{"formula": "Hf₂NbC₂", "sg": "C2/m", "xc": "ML-r2SCAN", "interband ε2 at 1.25 eV": 20.4}